Estimates from a network trained on simulations for possibly hypothetical materials (not first-principles results):

Formula  Symmetry  Functional  Maximum ρλ over the transport axes [×10⁻¹⁶ Ω m²]
LaPtGa3  I4mm  ML-r2SCAN meta-GGA  16.9
Sc2Ta4Zn3C3  C2/c  ML-r2SCAN meta-GGA  34.0
TaNb12Fe3  Pmmm  ML-r2SCAN meta-GGA  19.7
V2Ga3Al4  C2/m  ML-r2SCAN meta-GGA  42.9
LaScAg4Ca2  R-3m  ML-r2SCAN meta-GGA  16.2
TaPd5Si  P4/mmm  ML-r2SCAN meta-GGA  28.2
O2Ir3Sn9  Cmcm  ML-r2SCAN meta-GGA  63
Y9In8Sn4Bi6  C2/m  ML-r2SCAN meta-GGA  53
BaLa7Ga4Pt8  C2/c  ML-r2SCAN meta-GGA  42.4
Mn2V4C3Ge3  C2/c  ML-r2SCAN meta-GGA  28.8
Ho3CoB7  Cmcm  ML-r2SCAN meta-GGA  48.0
Mg2Si2Pt3  P-1  ML-r2SCAN meta-GGA  27.8